# Predictions of a model fitted to DFT for possibly hypothetical materials

1L WSSe (S side down) contacted by PdTe₂ / ML-r2SCAN+rVV10 / unrelaxed work of adhesion 0.28 J m-2
Pm3̄m Ti₃AlN(110) on Pm3̄m KMgF₃(100) / ML-r2SCAN+rVV10 with HSE06 band edges (remark: this method failed a lab check) / electron Schottky barrier 2.39 eV
silicon(II) sulfide [Pnma], (100)-oriented surface / ML-r2SCAN+rVV10 / ionization potential 4.89 eV
copper(II) metaborate [P4₁22] / ML-HSE06 hybrid DFT / ε∞ 3.38
strontium hafnium selenide [Cmcm], temperature: 300 / ML-r2SCAN+rVV10 / direction-averaged phonon thermal conductivity of the isotopically pure crystal at 300 K from the Boltzmann transport equation with r2SCAN 2.26 W/(m·K)
crystalline Ta₃Zr electrode on a-ZrO₂, with 7 interfacial O atoms per nm² / ML-r2SCAN meta-GGA (remark: a learned potential made the glass; this method failed a lab check) / effective workfunction Φ_eff 3.70 eV
K₃Mg₂Tl₃Zn₂Hg₂F₁₈ [P1̄] / ML-r2SCAN+U / predicted energy gap 3.22 eV
Ni₂Ge/Si(111) Schottky contact / ML-r2SCAN meta-GGA / interface energy 0.07 J m-2
HfTiMoNi [P4mm], (001)-oriented surface / ML-r2SCAN meta-GGA / adsorption energy E_ads of C at the r2SCAN level 0.30 eV
NaSbO₃/CaHfO₃ heterostructure grown on NdScO₃(001) / an ML model of a dielectric-dependent hybrid + spin-orbit coupling (remark: this method failed a lab check) / band offset CBM(CaHfO₃) − CBM(NaSbO₃) 3.95 eV
Cu3Zn2TcO6 [C2/m] / ML-r2SCAN meta-GGA / E_form -1.17 eV/atom
Na(110) on Mo2B(101) (CuAl2 structure) / ML-r2SCAN+rVV10 (remark: this method failed a lab check) / work of separation W_sep 1.48 J m-2
Pm3̄m FeCo(110) on Pnma SnSe(100) / ML-r2SCAN+rVV10 with HSE06 band edges (remark: this method failed a lab check) / electron Schottky barrier 0.19 eV
CaPd₂P₄ [Fddd] / ML-HSE06 hybrid DFT / predicted energy gap 0.00 eV
a-Ge₂₆S₄₈Sb₈Se₁₈ / ML-r2SCAN+D3 (remark: a learned potential made the glass) / predicted Eg excluding tail states 2.13 eV
amorphous Si36Ta35Al24N5 oxide / ML-r2SCAN meta-GGA (remark: a learned potential made the glass) / per-atom formation energy -2.93 eV/atom
a-Hf₀.₃₅La₀.₃₅Al₀.₁₉Zr₀.₁₁O₁.₇₃ / ML-r2SCAN+rVV10 (remark: a learned potential made the glass) / energy of formation ΔEf -3.67 eV/atom
RbBa2Nb3O10 [P4/mmm] / ML-HSE06 hybrid DFT / E_form -2.87 eV/atom
BaMgZrSe4 [C2] / ML-r2SCAN+rVV10 (remark: without LO-TO splitting) / highest Γ-point phonon frequency 306 cm⁻¹
Sr₃GaSb₃ [Cmce], (001)-oriented surface, from the bulk band edges / ML-HSE06 hybrid DFT / ionization potential 3.66 eV
Ba₉La₂Pb₆O₂₄ [P1̄] / ML-r2SCAN meta-GGA / ε∞ 4.81
Zn4Te3Se [R3m], Te and Se on each other's sites, charge: 0 / ML-r2SCAN meta-GGA / antisite pair formation energy (nearby sites) -0.18 eV
RbCeSeS [R3m] / ML-r2SCAN+rVV10 / G 22.8 GPa
Gd/4H-SiC(0001) Schottky contact / ML-r2SCAN with HSE06 band edges (remark: this method failed a lab check; 4f levels left out) / electron Schottky barrier 1.09 eV
largely disordered Ac₃Mg electrode on a-HfO₂, with 4.5 interfacial O atoms per nm² / ML-r2SCAN meta-GGA (remark: a learned potential made the glass) / unrelaxed W_sep 3.42 J m-2
BaTlAlSe₄ [P4/nbm] / ML-HSE06 hybrid DFT / predicted energy gap 1.90 eV
K2LiInI6 [R-3m] / ML-r2SCAN+rVV10 / me* 0.52 m0
monolayer BiOI on Ti3C2Cl2 / ML-r2SCAN+rVV10 / unrelaxed work of adhesion 0.22 J m-2
Fm-3m HgF2(110) on Fd-3m La2Zr2O7(110) / ML-r2SCAN+rVV10 with HSE06 band edges / band offset VBM(HgF₂) − VBM(La₂Zr₂O₇) -0.99 eV
AgZn₂GaO₄ [I4̄2m], N_O defect / ML-DD-RSH-CAM (remark: further charges may be stable) / (0/-) defect level above the top of the valence band 2.32 eV
RhIrZnSi [F4̄3m], (110)-oriented surface / ML-r2SCAN+rVV10 / work function 5.11 eV
amorphous Si77P13Co10 oxide / ML-r2SCAN+rVV10 (remark: a learned potential made the glass) / energy of formation ΔEf -2.80 eV/atom